ML-r2SCAN predicts that orthorhombic Sr2Rh2O5 (Ima2, orthorhombic) has a stabilisation energy of the electron polaron of 85 meV. ML-r2SCAN predicts that monoclinic Sm2Be2SiO7 (P2_1/c, monoclinic) has a stabilisation energy of the electron polaron of 209 meV. ML-r2SCAN gives monoclinic BiV3O9 (C2/c, monoclinic) a stabilisation energy of the electron polaron of 273 meV. ML-r2SCAN+rVV10 and r2SCAN gives rhombohedral Rb8ZnCdAs4 (R-3m, rhombohedral) a stabilisation energy of the electron polaron of 19 meV. ML-r2SCAN predicts that tetragonal SnTi4O9 (P-4, tetragonal) has a stabilisation energy of the electron polaron of 273 meV. ML-r2SCAN+rVV10 and r2SCAN predicts that orthorhombic CsHo2CuSe4 (Cmcm, orthorhombic) has a stabilisation energy of the electron polaron of 39 meV. ML-r2SCAN+rVV10 and r2SCAN predicts that monoclinic Ba(OH)Cl (C2/m, monoclinic) has a stabilisation energy of the electron polaron of 115 meV. ML-r2SCAN gives orthorhombic MgCd2Te3 (Imm2, orthorhombic) a stabilisation energy of the electron polaron of 9 meV. ML-r2SCAN gives KLaPt3F16 (Pnma) a stabilisation energy of the electron polaron of 278 meV. ML-r2SCAN gives CdZnS2 (Pmc21) a stabilisation energy of the electron polaron of 22 meV. ML-r2SCAN+rVV10 and r2SCAN predicts that Zn2In2Te5 (P-3m1) has a stabilisation energy of the electron polaron of 6 meV. ML-r2SCAN+rVV10 and r2SCAN gives CaInSn3Bi3Te10 (P-3m1) a stabilisation energy of the electron polaron of 6 meV.